# Predictions of a model fitted to DFT for known or invented materials (not calculations)

Formula, Symmetry, Method, Second-order elastic constant C44 [GPa]
AgPd₄Ge₂, P4₂/mnm, ML-r2SCAN, 43.6
Ta₈Ti₅Nb₂Mo₅, P4/mmm, ML-r2SCAN, 42.7
CrSn₆Te₂O₁₅, P4mm, ML-r²SCAN+U, 51.9
Sr₈Mg₂Ag, C2/m, ML-r2SCAN, 9.1
Ca₄B₆O₁₃, I4̄3m, ML-r2SCAN, 66.8
N₁₀H₇F₂MnS₂, P1̄, ML-r²SCAN+rVV10, 14.2
Zr₁₂Bi₃Ga, P4/mmm, ML-r2SCAN, 60.9
Ra3CdTa2O9, P-3m1, ML-r2SCAN, 65.4
Pa₄InB₂As, R3m, ML-r2SCAN, 57.6
ScNbPt₆, P4/mmm, ML-r2SCAN, 134.1
Mg2Re3Mn, R-3m, ML-r2SCAN, 70.7
Ag3Hg2In3Se8, P212121, ML-r²SCAN+rVV10, 13.2
Ba₅O(AsO₄)₃, P6₃/m, ML-r2SCAN, 25.7
RuAl₃, Pnma, ML-r2SCAN, 83.1
Sr₂Ti₈Zn₁₀Ge₃Ru₂Au, P4̄m2, ML-r2SCAN, 50.8
L21 Ni₂TaAl, -, ML-r2SCAN, 103.6